Estimates, from a fitted model

For each compound: ML-estimated lattice constant [ångströms]; ML-estimated elastic modulus [GPa]; ML-estimated thermal conductivity κ [W/m·K]; ML-estimated bulk modulus [GPa]; ML-estimated linear thermal expansion coefficient [10⁻⁶/K]
cubic Rb3K3V2F12 (Ia-3d, no. 230) | 9.49, 43.0, 1.25, 36, 22
tetragonal Sr2CoBrO3 (P4/nmm, no. 129) | 3.928, 98, 2.49, 77, 16
Ba6Y2Zr4O17 (P63/mmc) | 5.662, 191, 2.38, 130, 8
rhombohedral CeAsPt5 (R-3, no. 148) | 4.411, 153, 6.4, 170, 10
C2Mn (I4/mcm) | 3.823, 160, 23.0, 130, 10
tetragonal TbScSb0.8Bi0.2 (P4/nmm, no. 129) | 4.384, 103, 7.3, 70, 12
cubic MgZnY0.02In3.98O8 (Fd-3m, no. 227) | 8.82, 172, 8.3, 160, 7.7
cubic (NCs4)2SiF6 (Fm-3m, no. 225) | 10.74, 23.1, 0.466, 21, 29
VMo (P63/mmc) | 3.006, 194, 94, 220, 7.4
rhombohedral HfScN2 (R-3m, no. 166) | 3.510, 429, 67, 240, 7.5
tetragonal Sr0.9955Pr0.003Ti0.36Zr0.64O3 (I4/mcm, no. 140) | 5.456, 235, 3.92, 150, 9
cubic MgMn (Im-3m, no. 229) | 3.867, 83, 19.5, 56, 21
tetragonal SrBa2B2Ge4S14 (I-42m, no. 121) | 9.70, 50, 0.82, 38, 12
tetragonal LiNa2(CsH2)3 (P42/m, no. 84) | 6.60, 22.3, 1.16, 13, 34
tetragonal ordered Zr0.75Ti0.25Se2 (P42/nmc, no. 137) | 4.220, 53, 2.45, 37, 14
tetragonal Tb26Ru8Sn9 (P4/mbm, no. 127) | 9.37, 91, 1.93, 68, 11
hexagonal GdB1.2Ni3.8 (P6/mmm, no. 191) | 4.857, 195, 21.6, 160, 10
hexagonal Sb(IO3)3 (P63, no. 173) | 9.07, 52, 1.74, 35, 23
Ni0.72Cu0.28O (Fm-3m) | 4.460, 191, 11.9, 170, 11
Li0.04Ag0.96AlSe2 (I-42d) | 5.971, 48.0, 0.71, 57, 6.7
hexagonal ZnCrP (P-62m, no. 189) | 4.700, 147, 4.20, 100, 13
Hf3Sn13W4 (Pm-3n) | 7.34, 140, 6.2, 110, 11
trigonal BiScTeO6 (P-31c, no. 163) | 5.133, 159, 3.48, 140, 6.5
RbNaSeO4 (P3m1) | 5.893, 40.4, 1.33, 30, 32
trigonal Sr(YH)2 (P-3m1, no. 164) | 4.389, 59, 15.9, 39, 15
hexagonal NdCdNi (P-62m, no. 189) | 7.56, 72, 14.6, 69, 16
Cs5EuFe2Br12O24 (Pn-3) | 10.87, 29.0, 1.05, 24, 27
YAl3(InO3)4 (R32) | 7.53, 219, 3.73, 190, 8
hexagonal W0.22Mo0.78B2 (P63/mmc, no. 194) | 3.002, 491, 47.7, 300, 5.4
tetragonal TbVGe (I4/mmm, no. 139) | 3.981, 132, 4.47, 90, 11
RuPt2 (P6/mmm) | 3.118, 323, 76, 290, 8
tetragonal Bi10Pr5Cl4 (I4/mcm, no. 140) | 5.658, 60, 9.6, 55, 18